Estimates, from a fitted model

Columns: ML-estimated modulus of elasticity [gigapascals]; ML-estimated volume per atom [Å³]
NaTa = 45.1, 25.0
Ta₀.₆₆V₀.₃₄C = 505, 10.49
Ti₀.₈₆W₀.₁₄C (Fm3̄m) = 489, 10.37
TiZrWC₃ = 470, 11.12
Zn₃Bi₀.₀₈Sb₁.₄₂Te₀.₀₁Pb₀.₄₉ = 42.2, 23.2
Zr0.87Mg0.13 = 101, 23.0
Ti₂V₈Sn₉N = 179, 17.25
SnBS = 76, 19.05
V₁.₀₇B₀.₉₃ = 513, 9.40
Ti₀.₇₇Hf₀.₂₃N = 445, 10.14
Ti₀.₃V₀.₇C = 478, 9.50
BaLiClO4 (Pnma) = 46.2, 15.03
Na₁₃Zr₂Ga₃F₃₀ = 57, 12.67
Ti₀.₉Yb₀.₁B₂ = 503, 8.91
Ni₆P₄PdO₁₈ = 161, 10.68
Ni₄Sn₃.₆Sb₈.₄ = 104, 22.7
Ca₂MnSb₂ = 64, 28.6
CaMg₃O₁₂Ru₄ = 207, 10.34
Ca₀.₇₅Al₀.₂₅B₂ = 206, 12.13
Er₄.₃₇Mg₀.₆₃Co = 68, 25.9
HfMoTaTiVC₅ = 462, 10.80
AlV3N = 235, 12.15
Ni₀.₅Ti₀.₅C₀.₉₇ = 296, 9.51
Pt8Ni5 = 230, 13.60
Hf₂Al₄C₅ = 324, 11.68
HfP₂O₇ = 138, 14.17
Al0.97Zn0.03 = 83, 16.81
Hf₀.₁₁Ti₀.₈₉C = 446, 10.79
Zr18V4C7N5 = 272, 14.62
Ta₄PtC₃ = 361, 12.39
Ce₀.₂Nd₀.₈Ni₄Sn = 129, 15.25
La₀.₂Ho₂.₈NbO₇ = 195, 13.27